Estimates for ideal, clean interfaces

Q: What does ML-r2SCAN+rVV10 give for a film of cubic BaSnO3(100) on cubic CoO(100)?
A: The interface separation energy is 2.73 J m-2.

Task: estimate the ML-r2SCAN+rVV10 result for P63/mmc InSe(0001) on P63/mmc Zr2N2S(0001).
Answer: interface separation energy 0.29 J m-2